Predictions of a model fitted to DFT for materials that may not exist:

hexagonal Co(0001)/Ag3PS4(100) contact by ML-r²SCAN+rVV10 with HSE06 band edges (remark: this method failed a lab check) -> electron barrier 0.9 eV
Sr3N2 (R-3c), (01-12) surface by ML-DFT-r2SCAN -> surface energy 0.7 J/m2
In0.375Ga0.625Sb/Al0.1875Ga0.8125Sb on In0.25Ga0.75As(001) by ML-HSE06 with spin–orbit coupling (remark: this method failed a lab check) -> electron barrier from the first layer into the second 0.2 eV
AgPN2 (310) surface (I-42d, tetragonal), from the bulk band edges by ML-DFT-r2SCAN -> ionization energy 5.8 eV